Rough figures, taken from calculations and perturbed at random

{"formula": "HfZrO4", "sg": "Pc", "case": "Al_Hf-W_Hf complex, an ordered alloy", "xc": "approximate HSE06", "binding energy (positive if they attract) (Al_Hf(-1) + W_Hf(-1) → Al_Hf–W_Hf(-2)) [eV]": 0.62}